Formula, Symmetry, Functional, R(450 nm) [%]
VAuGa, C2/m, ML-r2SCAN, 55.1
CaCu5Ga2, Immm, ML-r2SCAN, 60.6
MgTi16Sn3Bi3As, I4mm, ML-r2SCAN, 46.6
Ta3Ti2W4, P-3m1, ML-r2SCAN, 49.8
Zr3TiNb2V4Ga10, I4/mmm, ML-r2SCAN, 49.1
ZrV2Ir9, P4/mmm, ML-r2SCAN, 66.9
PtAu5Ga2, Pbam, ML-r2SCAN, 54.3
Sc6Sb5Te, C2/m, ML-r2SCAN+rVV10, 42.9
K4In3Br10, I4/mmm, ML-r2SCAN+rVV10, 9.2
LaTiIrGe2, P4/nmm, ML-r2SCAN, 46.1
TiNi3Zn9, C2/m, ML-r2SCAN, 54.0
Sr2Pt3Sn4Al, P-4m2, ML-r2SCAN, 43.8
Sc5Mg2Ti2Cu, P4/mbm, ML-r2SCAN, 50.9
ZnNi5P3, Cmcm, ML-r2SCAN, 46.9
La4BeZnP8Pt3Au3, P4mm, ML-r2SCAN, 44.0
NaV2Cr3Si2Rh, I4mm, ML-r2SCAN, 51.9
Y3RhPt2InSn2, Amm2, ML-r2SCAN, 47.9
Ti2V2Ru, I4/mmm, ML-r2SCAN, 54.5
Ti2Hf6Zr, C2/m, ML-r2SCAN, 53.0
Hf3RhIr2, P4/mmm, ML-r2SCAN, 35.1
MgTiNi, P4/nmm, ML-r2SCAN, 54.8
AcPd3, Pm-3m, ML-r2SCAN, 47.9
NiCdGe, Pnma, ML-r2SCAN, 50.1
Ti3Nb3Os2Pt, P4/mmm, ML-r2SCAN, 55.4
HfSn3Cr2, P4/mmm, ML-r2SCAN, 52.9
Mg4AlAg, P4/mmm, ML-r2SCAN, 82.5
Ca3La16HfZr2, R-3, ML-r2SCAN, 64.9
In4Ge, C2/m, ML-r2SCAN, 86.8
AcBe13, Fm-3c, ML-r2SCAN, 45.8
MgHfNi2, Fm-3m, ML-r2SCAN, 43.7
Sr3Pd2Si4, C2/m, ML-r2SCAN, 37.5
Pt2PaSi2, P21/m, ML-r2SCAN, 45.8